Formula  Space group  Case  Method  Enthalpy of solution from the pure element [eV]
Ru  Fm-3m  dilute Mn solute  ML-DFT (r2SCAN)  -0.10